* a-Ge₃₃Se₃₀Si₁₉Te₁₈: an ML model of a learned potential mass density ρm 4.28 g/cm³